Compound & Space group & Method & Predicted band-gap energy [eV] \\
\hline
Cd4H12C6Se3O2F & R3m, #160 & ML-r2SCAN+rVV10 & 0.40 \\